Predictions of a model fitted to DFT for materials that may not exist:

Mg2NGa2 (space group C2/m, No. 12); ML-r2SCAN; E_form: -0.4 eV per atom
SnGaCa (0001) surface (space group P63/mmc, No. 194); ML-PBEsol; surface formation energy: 0.8 J/m2
Na2BH4Br (space group P4/nbm, No. 125); ML-r2SCAN+rVV10; shear modulus G: 15 GPa
Cr11As4O24 (space group R3, No. 146); ML-HSE06; E_form: -1.9 eV per atom